Surrogate-model predictions

MnPt(101) (P4/mmm)/ThOSe(001) (P4/nmm) interface | estimated r2SCAN+rVV10 (remark: this method failed a lab check: work of separation) | work of separation 1 J/m²
LaMg₂(111) (Fd-3m)/CoSn₂(110) (I4/mcm) interface | estimated r2SCAN+rVV10 | work of separation 2.3 J/m²
P6/mmm SrAg5(0001) on P6/mmm YCu5(0001) | estimated r2SCAN+rVV10 | work of separation 2.5 J/m²
YPt₃(100) (Pm-3m)/ScAs(100) (Fm-3m) interface | estimated r2SCAN+rVV10 | work of separation 2.7 J/m²